ML-r2SCAN meta-GGA gives tetragonal uranium boride UB4 (space group P4/mbm) an unscreened Drude ħω_p of 2.02 eV.
ML-r2SCAN meta-GGA gives tetragonal CuHg3Be3AlTe8 (space group P-4) an E-modulus of 63 GPa.
ML-r2SCAN meta-GGA predicts that Fe2AgBi2RhO12 (space group P312) has a reflectance at 633 nm of 22.2 %.
ML-r2SCAN shifted to the HSE06 gap gives TlAsO4 (space group I41/a) a refractive index at 589 nm (E ⊥ c) of 2.21.
ML-r2SCAN meta-GGA predicts that Y3Mn6CoSi2N2 (space group Pmc21) has a cohesive energy of 4.64 eV atom⁻¹.
ML-r2SCAN meta-GGA gives orthorhombic Ca2NiRh intermetallic (space group Amm2) an imaginary part of the dielectric constant due to interband transitions at 1.5 eV of 16.6.
ML-r2SCAN meta-GGA gives rhombohedral CaScGa8Rh3Au4 (space group R-3m) a N(E_F) with SOC of 0.366 per eV per atom.
ML-r2SCAN meta-GGA gives triclinic Ba2(OH)2IBr (space group P-1) a predicted lowest direct bandgap including spin-orbit interaction of 4.39 eV.